Estimated by a model fitted to DFT

{"formula": "Cmcm Zr3AlN(001) on P-3m1 Ta2C(01-11)", "xc": "ML-r2SCAN+rVV10", "work of separation [J/m²]": 3.5}
{"formula": "rhombohedral NaYS2(10-11)/trigonal TiS2(0001) interface", "xc": "ML-r2SCAN+rVV10", "work of separation [J/m²]": 0.3}